Estimates from a network trained on simulations for possibly hypothetical materials (not simulated directly).

* cubic F<sub>2</sub>HfAl (#225), (111) face: ML-PBEsol WF 3.9 eV
* cubic LaSr<sub>3</sub>Si<sub>4</sub>O<sub>12</sub> (#229): ML-r2SCAN+rVV10 bulk modulus B<sub>0</sub> 210 GPa
* tetragonal Al<sub>2</sub>Co<sub>3</sub>Mn (#123): ML-r2SCAN plasma frequency 3.4 eV
* PbSe(100) (Fm-3m)/InSe(0001) (R3m) heterojunction: ML-r2SCAN+rVV10 with HSE06 band edges valence band step from InSe to PbSe 1.2 eV
* Cmc21 Si2N2O(110) on P63mc InN(0001)A: ML-r2SCAN+rVV10 with HSE06 band edges valence band step from InN to Si<sub>2</sub>N<sub>2</sub>O -1.2 eV
* Ta<sub>2</sub>O<sub>5</sub>-Y<sub>2</sub>O<sub>3</sub>-HfO<sub>2</sub> glass (molar ratio 52.2:21.7:26.1): ML-r2SCAN with HSE06's shift (remark: a learned potential made the glass; this method failed a lab check) estimated Tauc optical gap 4.8 eV
* tetragonal Al<sub>2</sub>CaCl<sub>8</sub> (#142): ML-GW (G0W0@r2SCAN) estimated VBM–CBM gap 8.9 eV
* rhombohedral Bi<sub>2</sub>AuK<sub>2</sub>Fr<sub>3</sub> (#166): ML-r2SCAN+rVV10 (remark: without LO-TO splitting) highest phonon wavenumber at q = 0 (without LO–TO splitting) 153 cm⁻¹
* SrS<sub>2</sub>(100) (I4/mcm)/HfSe<sub>2</sub>(0001) (P-3m1) heterojunction: ML-r2SCAN+rVV10 with HSE06 band edges valence band step from HfSe<sub>2</sub> to SrS<sub>2</sub> 0.7 eV
* tetragonal InAg<sub>4</sub>Li<sub>4</sub> (#139), (110) face: ML-r2SCAN specific surface energy 0.7 J/m^2
* Si<sub>0.83</sub>Al<sub>0.09</sub>B<sub>0.08</sub>O<sub>0.77</sub>N<sub>0.77</sub> glass: ML-r2SCAN (remark: a learned potential made the glass) zero-frequency dielectric constant 6.3
* tetragonal ordered AgGa<sub>0.5</sub>Al<sub>0.5</sub>S<sub>2</sub> (#82), silver vacancy defect (Vac<sub>Ag</sub>): ML-r2SCAN with HSE06 band edges (remark: further charges may be stable) charge-state transition level (0/1-) referenced to the VBM 0.2 eV
* CoSnClO6 (Pm): ML-r2SCAN+U effective mass of electrons 2.1 m_e
* Fe(110) on HfN(110) (rock salt structure): ML-r2SCAN+rVV10 (remark: this method failed a lab check) interfacial cleavage energy 3.9 J/m^2
* rhombohedral InScB (#166), boron vacancy (Vac<sub>B</sub>) diffusion, path: the easiest: ML-r2SCAN on a learned potential's paths migration energy 2.2 eV
* N<sub>90</sub>O<sub>10</sub> glass (density 2.423 g/cm³): ML-r2SCAN+rVV10 (remark: a learned potential made the glass) E<sub>form</sub> -0.1 eV/atom
* SrCl<sub>2</sub>(111) (Fm-3m) on top of Li<sub>2</sub>Te(111) (Fm-3m): ML-r2SCAN+rVV10 (remark: this method failed a lab check) work of separation (WoS) 0.3 J/m^2
* PdBi<sub>2</sub>/InGaAs<sub>2</sub>(110) contact: ML-r2SCAN interfacial energy γ 0.6 J/m^2
* bilayer HfNBr (group 59): ML-r2SCAN+rVV10 (remark: this method failed a lab check) reversible work of separation per unit interface area 0.25 J/m^2
* NdZn(100) (Pm-3m)/OsAl<sub>2</sub>(101) (I4/mmm), fit 3: ML-r2SCAN+rVV10 with HSE06 band edges (remark: this method failed a lab check; 4f levels left out) n-type barrier height 0.7 eV
* InGaN<sub>2</sub>(100) (Pmc2<sub>1</sub>) [wurtzite (11-20)] on top of Sr<sub>3</sub>As<sub>4</sub>(110) (Fdd2): ML-r2SCAN+rVV10 (remark: this method failed a lab check) work of separation (WoS) 1.2 J/m^2
* tetragonal V<sub>2</sub>TiCrO<sub>10</sub> (#115), (111) face, from the bulk band edges: ML-r2SCAN E<sub>vac</sub> − E<sub>VBM</sub> 8.0 eV
* tetragonal AlGa<sub>2</sub>Li<sub>3</sub>Se<sub>6</sub> (#82), neutral gallium vacancy defect (Vac<sub>Ga</sub>), Ga-rich: ML-r2SCAN defect formation energy 4.6 eV
* amorphous Ti39Nb36Hf16N9 oxide: ML-r2SCAN+rVV10 (remark: a learned potential made the glass) Young's modulus E 98 GPa
* β-AlIn<sub>0.25</sub>Ga<sub>0.75</sub>O<sub>3</sub>/β-Al<sub>1.25</sub>In<sub>0.25</sub>Ga<sub>0.5</sub>O<sub>3</sub> heterojunction, coherently strained to (001)-oriented β-Al<sub>0.5</sub>In<sub>0.25</sub>Ga<sub>1.25</sub>O<sub>3</sub>: an ML model of a dielectric-dependent hybrid + SOC (remark: this method failed a lab check) valence band step from β-Al<sub>1.25</sub>In<sub>0.25</sub>Ga<sub>0.5</sub>O<sub>3</sub> to β-AlIn<sub>0.25</sub>Ga<sub>0.75</sub>O<sub>3</sub> 0.1 eV
* tetragonal Pt<sub>29</sub>Pd<sub>2</sub>Co<sub>28</sub>TaI<sub>7</sub> (#81): ML-r2SCAN G 31 GPa
* Y4N2Se2O (C2/m), (31-2) surface: ML-r2SCAN E<sub>vac</sub> − E<sub>VBM</sub> 4.4 eV
* P in Pt at 600 K: ML-r2SCAN ΔG<sub>seg</sub> at grain boundaries -1.4 eV
* orthorhombic PdMn<sub>5</sub> (#65), (131) face: ML-RPBE H adsorption energy (RPBE) -0.5 eV
* Os(0001) on spinel-type MgGa<sub>2</sub>O<sub>4</sub>(001): ML-r2SCAN+rVV10 (remark: this method failed a lab check) interfacial cleavage energy 1.1 J/m^2
* Si<sub>62</sub>Sb<sub>19</sub>Se<sub>19</sub> glass: ML-HSE06 (remark: a learned potential made the glass) estimated band gap excluding tail states 1.7 eV
* monoclinic Tb<sub>6</sub>Si<sub>4</sub>S<sub>17</sub> (#12): ML-HSE06 (remark: 4f levels left out) estimated VBM–CBM gap 3.1 eV